Output of a DFT surrogate for possibly hypothetical materials.

BaNiF$_4$ (Cmc2$_1$) | ML-r2SCAN+U and HSE06 | maximum squared thickness-shear coupling factor: 11.0 %
CuGaSeO (Cc) | ML-r²SCAN | maximum squared thickness-shear coupling factor: 2.2 %
GeTe$_2$ (I$\bar{4}$2d) | ML-r2SCAN+rVV10 and r2SCAN | maximum squared thickness-shear coupling factor: 0.4 %
ZrTl$_4$GeF$_{12}$ (Pm) | ML-r²SCAN | maximum squared thickness-shear coupling factor: 7.2 %
BeInAlTe2Se2 (P1) | ML-r2SCAN+rVV10 and r2SCAN | maximum squared thickness-shear coupling factor: 0.7 %
MgAlPS (R3m) | ML-r²SCAN | maximum squared thickness-shear coupling factor: 1.0 %
Tc$_2$S$_2$F$_3$ (Cc) | ML-r2SCAN+U and HSE06 | maximum squared thickness-shear coupling factor: 2.7 %
AgCd$_2$BiSe$_4$ (I$\bar{4}$2m) | ML-r2SCAN+rVV10 and r2SCAN | maximum squared thickness-shear coupling factor: 5.1 %
K4Mg6Se3F11 (Imm2) | ML-PBEsol+U | maximum squared thickness-shear coupling factor: 2.1 %
Gd$_7$LuMo$_{12}$O$_{48}$ (Cm) | ML-r²SCAN | maximum squared thickness-shear coupling factor: 0.6 %
CuSrInTe$_3$ (Cm) | ML-r2SCAN+rVV10 and PBEsol+U | maximum squared thickness-shear coupling factor: 2.2 %
Na$_3$Sr$_3$InAs$_4$ (P6$_3$mc) | ML-r2SCAN+rVV10 and r2SCAN | maximum squared thickness-shear coupling factor: 2.2 %